According to ML-HSE06 on a learned potential's paths, lead vacancy (Va(Pb)) diffusion in Pb2Ge3Se8 (C2/m) (ion charge: 2, path: the easiest) has an activation energy for migration of 0.92 eV.

At the ML-DFT (r2SCAN) level, the Tl2Cd(HF2)4(110) surface (P4/nnc) shows a γ_surf of 0.20 J/m2.

At the ML-DFT (r2SCAN) level, the (110) surface of In(TeO3)Br (P21/c) (from the bulk band edges) shows an ionisation energy of 7.26 eV.

At the ML-r2SCAN+rVV10 level, Ba8TaBe2AlCd2O16 (P-1) shows a bulk modulus B of 96 GPa.

At the ML-r2SCAN+rVV10 level, monolayer ZrS3 on Ti3C2Cl2 shows an unrelaxed work of adhesion of 0.27 J/m2.

According to ML-HSE06 + spin-orbit coupling, In0.5625Al0.0625Ga0.375As/In0.625Al0.375As on InP(001) (remark: this method failed a lab check) has a valence band offset of In0.5625Al0.0625Ga0.375As with respect to In0.625Al0.375As of 0.14 eV.

At the ML-DFT (r2SCAN) level, MgZn3Au8S8 (P-3m1) shows a CBM effective mass of 0.33 m_0.

According to ML-r2SCAN+U+rVV10, Ca2MnBr6 (P-31m) has a hole eff. mass of 3.05 m_0.

According to ML-r2SCAN+rVV10 with HSE06 band edges, substitutional beryllium on the aluminum site (Be(Al)) in Sr2GaAlSe5 (Cmc2_1) (defect formation energy minimized over growth conditions) (remark: further charges may be stable) has a defect formation energy with EF halfway between the VBM and CBM of 0.32 eV.

According to ML-r2SCAN+rVV10, amorphous HfAlSiOx (Hf:Al:Si = 40:33:27) (remark: a learned potential made the glass) has a tensile modulus of 120 GPa.

At the ML-r2SCAN with HSE06 band edges level, V on Ti's site in Hf3TiO8 (P-1) (in the growth that favours it most) (remark: further charges may be stable) shows a defect formation energy with EF halfway between the VBM and CBM of 0.15 eV.

According to ML-r2SCAN+rVV10, ZnBe4S5 (I-4) has an average linear thermal expansivity at T = 300 K of 6.8 ×10⁻⁶ K⁻¹.

At the ML-DFT (r2SCAN) level, ordered K0.5Li0.5Si (I4_1/acd) shows an estimated band-gap energy of 1.45 eV.

At the ML-r2SCAN+rVV10 with HSE06 band edges level, a film of tetragonal Ag2BaGeS4(110) on tetragonal SnO2(110) shows a valence band offset of Ag2BaGeS4 with respect to SnO2 of 3.03 eV.

According to ML-DFT (r2SCAN), the Sn2Ge(100) surface (P-1) has a γ_surf of 0.65 J/m2.

At the ML-r2SCAN+rVV10 level, amorphous SnInSiAlOx (Sn:In:Si:Al = 48:26:19:7) (remark: a learned potential made the glass) shows a tensile modulus of 109 GPa.